ML estimates for possibly hypothetical materials (not simulated directly).

crystalline Pt3Nb on amorphous HfO2; ML-r²SCAN (remark: a learned potential made the glass; this method failed a lab check); effective work function 4.68 eV
crystalline MoRhN2 on amorphous HfO2; ML-r²SCAN (remark: a learned potential made the glass; this method failed a lab check); effective work function 4.29 eV
amorphous ZrO₂–CdHf interface; ML-r²SCAN (remark: a learned potential made the glass; this method failed a lab check); effective work function 3.68 eV
amorphous SiO₂–Mo₃V interface; ML-r²SCAN (remark: a learned potential made the glass; this method failed a lab check); effective work function 3.99 eV
amorphous HfO₂–TlRu interface; ML-r²SCAN (remark: a learned potential made the glass; this method failed a lab check); effective work function 3.96 eV
amorphous ZrO₂–BaAg interface; ML-r²SCAN (remark: a learned potential made the glass; this method failed a lab check); effective work function 3.54 eV
amorphous ZrO₂–Ba₃Re interface; ML-r²SCAN (remark: a learned potential made the glass; this method failed a lab check); effective work function 3.52 eV
SbMo on amorphous HfO2 with 7 O/nm² between them; ML-r²SCAN (remark: a learned potential made the glass; this method failed a lab check); effective work function 4.87 eV